Estimates, from a fitted model

For each compound: ML-estimated formation enthalpy [eV/atom]; ML-estimated heat conductivity [W m⁻¹ K⁻¹]; ML-estimated Debye temperature θ_D [kelvins]; ML-estimated volume per atom [Å³]
MoMn4 | -0.04, 9.4, 412, 13.05
MnO$_{9}$ | -0.38, 2.62, 245, 14.46
ZrFe (Cmcm, #63) | -0.20, 36.9, 379, 16.42
ordered Zr$_{0.5}$Ti$_{0.5}$Fe | -0.21, 34.6, 445, 14.60
Ti$_{5}$Co$_{6}$Ge (Cmmm, #65) | -0.52, 23.4, 457, 12.93
EuNO3 | -1.77, 2.92, 294, 13.26
FeN$_{0.8736}$W$_{0.0364}$ | -0.24, 15.7, 494, 10.00
K$_{7}$AsS$_{6}$ | -1.20, 0.97, 218, 29.9
NbSb | -0.38, 9.7, 341, 20.7
Ho3CuO6 | -3.15, 3.67, 396, 12.90
NClF$_{4}$ | -0.48, 1.18, 175, 15.61
Lu$_{3}$H$_{4}$I$_{3}$O$_{5}$ | -2.22, 2.18, 201, 16.75
Ge$_{5}$S$_{3}$ | -0.25, 3.54, 262, 21.2
ZnSiCF$_{10}$ | -2.70, 1.55, 302, 12.75
Ge$_{2}$Ru | -0.27, 6.1, 444, 15.29
AgSc(SO$_{4}$)$_{2}$ | -1.96, 1.67, 375, 12.93
Zr$_{2}$Cd | -0.15, 21.2, 282, 22.2
Tb4Ce2Cl4O7 | -3.61, 2.19, 325, 16.98
P$_{2}$S$_{3}$ | -0.25, 2.91, 226, 23.1
P$_{5}$Tl$_{3}$ (I4/mcm, #140) | -0.03, 1.49, 175, 23.8
CBr | 0.10, 2.70, 168, 21.3
Sr$_{5}$N$_{3}$ | -0.67, 2.75, 261, 24.7
Ce5Ir3 | -0.72, 1.48, 151, 24.8
Cs$_{2}$NiF$_{4}$ | -2.69, 1.35, 225, 19.47
Al2FeIr | -0.65, 31.2, 466, 13.02
BiS$_{0.5}$Se$_{0.5}$I | -0.38, 0.58, 131, 30.9
CsCu$_{3}$S$_{2}$ | -0.62, 0.63, 215, 20.7
Mn$_{3}$Sb$_{2}$ | -0.16, 2.77, 226, 19.58
B$_{3}$PtBr$_{11}$ | -0.60, 1.08, 125, 28.7
CaC$_{4}$ | -0.06, 51, 492, 11.91
H$_{3}$InN$_{2}$ | -0.12, 8.8, 358, 10.84
KAl$_{4}$ | -0.09, 33.6, 355, 23.1